Surrogate-model predictions

Q: What does ML-predicted hybrid DFT (HSE06) give for a vacancy of Hf next to a vacancy of Hf in HfO2 (space group Pca21) (remark: shallow levels aren't counted)?
A: The transition level above valence band (-1/-2) is 1.69 eV.